Properties predicted by machine learning for materials that may not exist (not simulated directly):

When AlN/In0.1875Al0.375Ga0.4375N, pseudomorphic on GaN(10−10) is calculated with ML-HSE06 + spin-orbit coupling (remark: this method failed a lab check), the conduction-band offset (In0.1875Al0.375Ga0.4375N minus AlN) is -1.28 eV.

When Si0.125Ge0.875/Si0.875Ge0.125 on GaAs(110) is calculated with ML-HSE06 + spin-orbit coupling (remark: this method failed a lab check), the conduction-band offset (Si0.875Ge0.125 minus Si0.125Ge0.875) is -0.38 eV.

We ran ML-HSE06 + spin-orbit coupling on In0.3125Al0.6875As0.75P0.25/GaAs0.8125P0.1875 on GaAs(001) (remark: this method failed a lab check) and found that its conduction-band offset (GaAs0.8125P0.1875 minus In0.3125Al0.6875As0.75P0.25) is -0.07 eV.

We ran ML-HSE06 + spin-orbit coupling on AlP0.8125Sb0.1875/In0.6875Al0.0625Ga0.25As0.375P0.625, pseudomorphic on GaAs(001) (remark: this method failed a lab check) and found that its conduction-band offset (In0.6875Al0.0625Ga0.25As0.375P0.625 minus AlP0.8125Sb0.1875) is 0.03 eV.

We ran ML-HSE06 + spin-orbit coupling on In0.5Ga0.5As/Cd0.125Mg0.875Se0.4375Te0.5625, pseudomorphic on InP(110) (remark: this method failed a lab check) and found that its conduction-band offset (Cd0.125Mg0.875Se0.4375Te0.5625 minus In0.5Ga0.5As) is 1.05 eV.

We ran ML-HSE06 + spin-orbit coupling on InAs/CdS0.5625Se0.4375, pseudomorphic on GaSb(110) (remark: this method failed a lab check) and found that its conduction-band offset (CdS0.5625Se0.4375 minus InAs) is 0.29 eV.

When AlAs0.125Sb0.875/In0.625Al0.375P, pseudomorphic on GaAs0.25Sb0.75(110) is calculated with ML-HSE06 + spin-orbit coupling (remark: this method failed a lab check), the conduction-band offset (In0.625Al0.375P minus AlAs0.125Sb0.875) is -0.45 eV.

We ran ML-HSE06 + spin-orbit coupling on Hg0.1875Zn0.8125S0.8125Te0.1875/Si, pseudomorphic on Si(001) (remark: this method failed a lab check) and found that its conduction-band offset (Si minus Hg0.1875Zn0.8125S0.8125Te0.1875) is -0.05 eV.

We ran ML-HSE06 + spin-orbit coupling on Al0.8125Ga0.1875As/InP, pseudomorphic on GaAs(001) (remark: this method failed a lab check) and found that its conduction-band offset (InP minus Al0.8125Ga0.1875As) is -0.40 eV.

We ran ML-HSE06 + spin-orbit coupling on AlAs0.3125Sb0.6875/AlSb, pseudomorphic on ZnTe(001) (remark: this method failed a lab check) and found that its conduction-band offset (AlSb minus AlAs0.3125Sb0.6875) is 0.15 eV.

When Hg0.1875Cd0.8125S0.875Se0.125/MgSe, pseudomorphic on InP(001) is calculated with ML-HSE06 + spin-orbit coupling (remark: this method failed a lab check), the conduction-band offset (MgSe minus Hg0.1875Cd0.8125S0.875Se0.125) is 1.47 eV.

When Hg0.5Zn0.3125Mg0.1875Te/Cd0.125Mg0.875Te, pseudomorphic on CdTe(001) is calculated with ML-HSE06 + spin-orbit coupling (remark: this method failed a lab check), the conduction-band offset (Cd0.125Mg0.875Te minus Hg0.5Zn0.3125Mg0.1875Te) is 1.19 eV.

When In0.25Ga0.75As0.6875Sb0.3125/Al0.625Ga0.375As0.375Sb0.625 on Hg0.1875Cd0.8125S(110) is calculated with ML-HSE06 + spin-orbit coupling (remark: this method failed a lab check), the conduction-band offset (Al0.625Ga0.375As0.375Sb0.625 minus In0.25Ga0.75As0.6875Sb0.3125) is 0.72 eV.

When In0.25Al0.3125Ga0.4375N/In0.0625Al0.375Ga0.5625N, pseudomorphic on GaN(10−10) is calculated with ML-HSE06 + spin-orbit coupling (remark: this method failed a lab check), the conduction-band offset (In0.0625Al0.375Ga0.5625N minus In0.25Al0.3125Ga0.4375N) is 0.48 eV.

When In0.625Ga0.375P/GaAs0.625Sb0.375, pseudomorphic on GaAs(110) is calculated with ML-HSE06 + spin-orbit coupling (remark: this method failed a lab check), the conduction-band offset (GaAs0.625Sb0.375 minus In0.625Ga0.375P) is 0.02 eV.

When In0.0625Al0.9375As0.8125P0.1875/In0.3125Al0.6875P0.875Sb0.125, pseudomorphic on GaAs(001) is calculated with ML-HSE06 + spin-orbit coupling (remark: this method failed a lab check), the conduction-band offset (In0.3125Al0.6875P0.875Sb0.125 minus In0.0625Al0.9375As0.8125P0.1875) is -0.03 eV.

We ran ML-HSE06 + spin-orbit coupling on InAs/GaAs0.25P0.75, pseudomorphic on GaAs(001) (remark: this method failed a lab check) and found that its conduction-band offset (GaAs0.25P0.75 minus InAs) is 0.76 eV.

When In0.375Al0.625Sb/ZnTe on In0.25Al0.75Sb(001) is calculated with ML-HSE06 + spin-orbit coupling (remark: this method failed a lab check), the conduction-band offset (ZnTe minus In0.375Al0.625Sb) is 0.02 eV.

We ran ML-HSE06 + spin-orbit coupling on In0.625Ga0.375As0.0625P0.9375/GaAs0.5625P0.4375, pseudomorphic on GaAs(001) (remark: this method failed a lab check) and found that its conduction-band offset (GaAs0.5625P0.4375 minus In0.625Ga0.375As0.0625P0.9375) is 0.25 eV.

When InAs/Zn0.0625Cd0.375Mg0.5625S, pseudomorphic on GaAs(001) is calculated with ML-HSE06 + spin-orbit coupling (remark: this method failed a lab check), the conduction-band offset (Zn0.0625Cd0.375Mg0.5625S minus InAs) is 0.75 eV.

When In0.5625Al0.4375As/In0.5625Al0.4375As0.4375Sb0.5625 on InAs(001) is calculated with ML-HSE06 + spin-orbit coupling (remark: this method failed a lab check), the conduction-band offset (In0.5625Al0.4375As0.4375Sb0.5625 minus In0.5625Al0.4375As) is 0.32 eV.

We ran ML-HSE06 + spin-orbit coupling on In0.1875Al0.8125P/ZnS, pseudomorphic on Al0.75Ga0.25As(001) (remark: this method failed a lab check) and found that its conduction-band offset (ZnS minus In0.1875Al0.8125P) is 0.17 eV.

We ran ML-HSE06 + spin-orbit coupling on In0.9375Ga0.0625As0.9375Sb0.0625/GaAs0.1875Sb0.8125, pseudomorphic on In0.875Al0.125As(001) (remark: this method failed a lab check) and found that its conduction-band offset (GaAs0.1875Sb0.8125 minus In0.9375Ga0.0625As0.9375Sb0.0625) is 0.72 eV.

When In0.625Al0.1875Ga0.1875As/AlAs0.625Sb0.375, pseudomorphic on GaSb(001) is calculated with ML-HSE06 + spin-orbit coupling (remark: this method failed a lab check), the conduction-band offset (AlAs0.625Sb0.375 minus In0.625Al0.1875Ga0.1875As) is 0.73 eV.

We ran ML-HSE06 + spin-orbit coupling on In0.1875Al0.8125As/GaAs0.8125Sb0.1875 on GaP(001) (remark: this method failed a lab check) and found that its conduction-band offset (GaAs0.8125Sb0.1875 minus In0.1875Al0.8125As) is 0.29 eV.

We ran ML-HSE06 + spin-orbit coupling on In0.1875Al0.8125As/AlAs0.1875Sb0.8125, pseudomorphic on InP(001) (remark: this method failed a lab check) and found that its conduction-band offset (AlAs0.1875Sb0.8125 minus In0.1875Al0.8125As) is 0.15 eV.

When In0.75Ga0.25P/Al0.5Ga0.5As on InP(110) is calculated with ML-HSE06 + spin-orbit coupling (remark: this method failed a lab check), the conduction-band offset (Al0.5Ga0.5As minus In0.75Ga0.25P) is 0.28 eV.

We ran ML-HSE06 + spin-orbit coupling on GaAs0.875Sb0.125/Ge on GaAs(001) (remark: this method failed a lab check) and found that its conduction-band offset (Ge minus GaAs0.875Sb0.125) is 0.05 eV.

We ran ML-HSE06 + spin-orbit coupling on InAs0.6875P0.3125/In0.1875Ga0.8125Sb, pseudomorphic on InAs(001) (remark: this method failed a lab check) and found that its conduction-band offset (In0.1875Ga0.8125Sb minus InAs0.6875P0.3125) is 0.67 eV.

When In0.1875Al0.8125As0.9375Sb0.0625/In0.5Al0.25Ga0.25As, pseudomorphic on InP(001) is calculated with ML-HSE06 + spin-orbit coupling (remark: this method failed a lab check), the conduction-band offset (In0.5Al0.25Ga0.25As minus In0.1875Al0.8125As0.9375Sb0.0625) is -0.55 eV.

We ran ML-HSE06 + spin-orbit coupling on Al0.75Ga0.25Sb/In0.1875Al0.5Ga0.3125As, pseudomorphic on Al0.5625Ga0.4375Sb(001) (remark: this method failed a lab check) and found that its conduction-band offset (In0.1875Al0.5Ga0.3125As minus Al0.75Ga0.25Sb) is -0.83 eV.

We ran ML-HSE06 + spin-orbit coupling on CdS0.9375Te0.0625/GaSb, pseudomorphic on GaSb(110) (remark: this method failed a lab check) and found that its conduction-band offset (GaSb minus CdS0.9375Te0.0625) is 0.71 eV.